None of the values below was calculated or measured; each is a machine-learned estimate of what the named method would yield. Some random noise has been added.

System: Sr occupying one Si site and the Hf-on-Ge substitution in adjacent positions in the SiGe lattice; functional: ML-predicted HSE06; binding energy (drop in energy from two distant neutral defects to one neutral pair): 2.7 eV.
Within ML-predicted HSE06, the defect-pair binding energy (all species neutral, positive for attraction) for a vacancy as a nearest neighbour of the Ru-on-Ge substitution in germanium comes to about 1.7 eV.
The short answer is that the ML-predicted HSE06 pairing energy (isolated neutral defects minus neutral pair, positive if bound) for the Ta-on-Si substitution in the first coordination shell of a single Ga atom replacing Si in silicon is 1.11 eV.
For the neutral-state binding energy of substitutional Fe on the Ge site and an extra Hf atom between lattice sites side by side in SiGe, ordered as zinc blende (the real alloy is random), ML-predicted HSE06 yields 2.2 eV.
With exchange and correlation described by ML-predicted HSE06, the defect binding energy (pair and separate parts all uncharged, positive means bound) for interstitial Au as a nearest neighbour of interstitial Co in SiGe, ordered as zinc blende (the real alloy is random) is about 0.8 eV.
What does ML-predicted HSE06 give for the binding energy of the added interstitial of a cluster of one P substituted next to a vacancy in Ge (Fd-3m) after capturing O at an interstitial site (remark: all defects neutral)? 2.0 eV.
The ML-predicted HSE06 result for the interstitial trapping energy of a monovacancy with three Te substituted in its first shell in Si after capturing an interstitial C atom (remark: all defects neutral) is 1.1 eV.
The ML-predicted HSE06 neutral complex binding energy for Si containing Li occupying one Si site and Al at a site normally held by Si as nearest neighbours is 1.5 eV.
ML-predicted HSE06 interstitial trapping energy (energy before capture minus energy after, neutral charge states throughout) for the H interstitial attached to the Se3V cluster in germanium: about 1.5 eV.
The ML-predicted HSE06 result for the binding energy (separated minus paired, all defects neutral) of P at a site normally held by Ge as a nearest neighbour of substitutional Cl in germanium is 1.0 eV.
